Estimates, from a fitted model

Columns: ML-estimated κ_L [W/(m K)]; ML-estimated volume per atom [Å³]; ML-estimated thermal conductivity [W/m·K]; ML-estimated enthalpy of formation from the elements [eV/atom]; ML-estimated θ_D [kelvins]
WAlRu2 | 9.0 14.05 24 -0.40 389
Na0.95Li0.05CdP | 1.43 21.8 2.1 -0.45 284
Cu0.01Bi2Te2Se0.92S0.08 | 0.80 32.0 0.74 -0.21 162
KSm2Na3Se5 | 1.34 28.0 1.2 -1.71 215
Y2Cr12P7 | 7.5 13.46 4.6 -0.64 519
Nb0.86CoSb0.85As0.15 (F-43m) | 4.08 17.20 5.8 -0.38 368
CuGaGeTe4 (I-42d) | 2.32 28.6 2.3 -0.26 206
RuNiAs6 | 5.8 18.02 4.3 -0.26 340
Sb4Te2Pt3 | 2.59 23.4 12 -0.47 223
K6Ho3Cu3Bi8 | 0.93 32.1 1.1 -0.57 151
CaMg2Hg2 | 1.79 24.0 46 -0.38 203
HfErSb6 (Im-3) | 1.45 26.3 9 -0.52 206
CuCdSe2 | 3.25 23.8 3.3 -0.41 198
BaBe2As2 | 5.7 20.0 4.2 -0.74 348
Cu3SiP7 | 5.6 16.96 3.9 -0.22 433
Nb0.8RhSb0.98P0.02 (F-43m) | 4.65 19.68 4.7 -0.53 300
YbMg2As2 (P-3m1) | 3.97 23.1 3.6 -1.07 308
SrCo4Si2Sb10 | 2.05 21.6 1.9 -0.28 303
CsHgTeSe3 | 0.419 33.4 0.35 -0.50 125
Zn3Sn4Ag6S13 | 0.79 23.1 0.80 -0.47 228
CaCuSn (P63/mmc) | 2.73 22.5 28 -0.44 290
Cu2Ga0.17Ge0.83Se3 | 2.07 21.7 1.6 -0.33 244
Sc3PtNi2 | 6.8 16.48 52 -0.73 331
Ba5In2Sb6 | 0.72 36.9 0.8 -0.96 177